Estimated by a model fitted to DFT

| Crystal | System | Method | Pair binding energy for neutral defects (energy cost of separating the pair) [eV] |
|---|---|---|---|
| alpha-aluminium oxide | calcium atom occupying an aluminum lattice site neighboring a sulfur atom occupying an oxygen lattice site | estimated HSE06 | 1.72 |